# Machine-learning estimates for materials that may not exist (not simulated directly)

Within ML-r²SCAN, orthorhombic ScBe<sub>3</sub> [Pmmn, orthorhombic] is found to have an E<sub>form</sub> of -0.1 eV per atom.
Within ML-r²SCAN+rVV10, Ba(110) on a GeO<sub>2</sub>(0001) (quartz structure) substrate (remark: this method failed a lab check) is found to have a work of separation of 2.0 J/m2.
Within ML-r²SCAN+rVV10 with HSE06 band edges, RbErS<sub>2</sub>(10-14) [R-3m] on an AlInAs<sub>2</sub>(100) [P-4m2] [zincblende (110)] substrate (remark: 4f levels left out) is found to have a valence-band edge of the film above that of the substrate of -1.3 eV.
The (10-10) surface plane of hexagonal Sc<sub>6</sub>FeInBi [P-6, hexagonal] was studied in ML-r²SCAN, where its work function φ equals 3.5 eV.